In place of calculations or measurements, all entries below give a machine-learned model's estimate of what the named method would yield. Some random noise has been added.

At the ML-estimated HSE06 level, the binding energy for a single In atom replacing Ge next to a single Nb atom replacing Ge in SiGe (F-43m) (remark: all defects neutral) is 1.2 eV.
With the ML-estimated HSE06 functional, the defect-defect binding energy for the nearest-neighbour configuration of one Ba atom in place of a host Ce atom and a single O vacancy in fluorite CeO2 (remark: all defects neutral) works out to about 3.02 eV.
Our ML-estimated HSE06 estimate of the binding energy (drop in energy from two distant neutral defects to one neutral pair) for the Au_i defect in the first coordination shell of Sn on the Ge sublattice in SiGe (F-43m) is 0.2 eV.
System: Pt(111) on Al2SiO5(001) (andalusite structure) with a sheet density of 3.3e14 N atoms per cm² where the two meet (remark: not checked against measurements); functional: ML-estimated r2SCAN; relaxed film-substrate work of separation: 0.5 J/m2.
The value we adopt for the ML-estimated HSE06 defect-pair binding energy (all species neutral, positive for attraction) of a complex of one Al atom in an interstitial position and Ni on the Ge sublattice at nearest-neighbour separation in Ge is 2.8 eV.
For a system consisting of Cu(001) deposited over 8.0 H atoms per square nanometre on N-ended TaN(10-12) (tungsten carbide structure) (remark: not checked against measurements), the ML-estimated r2SCAN work of separation after relaxation is 1.1 J/m².
We report the ML-estimated HSE06 neutral-state binding energy for a single P atom replacing Ge paired with substitutional O on the Si site at nearest-neighbour distance in SiGe, ordered as zinc blende (the real alloy is random) as about 1.2 eV.
The ML-estimated HSE06 complex binding energy (sum of the two neutral formation energies minus that of the neutral pair) for Na occupying one Si site adjacent to a single H interstitial in HfSiO4 is about 6.3 eV.
Evaluating the neutral complex binding energy for a defect pair in rutile SnO2 with W at an interstitial site next to the Nb interstitial with ML-estimated HSE06 gives 0.0 eV.
Estimated segregation energy for the Hf_i defect at the interface of Ti2In5 on Si(001) (remark: an idealized interface) (ML-estimated r2SCAN): -2.6 eV.
